Estimates, from a fitted model

# ML-estimated C12 [gigapascals]; ML-estimated bulk modulus [GPa]
In₀.₁Al₀.₉, 54, 73
Cs₃MnPb₃F₁₁, 25.9, 36.6
HInGeO4, 85, 115
Nb0.765Si1.58B0.42, 105, 186
Zn₁₂Pd, 65, 91
HoMg₂, 28.9, 45.9
YTaNb, 78, 102
Ca₃Bi₀.₄Pb₀.₆N, 31.8, 60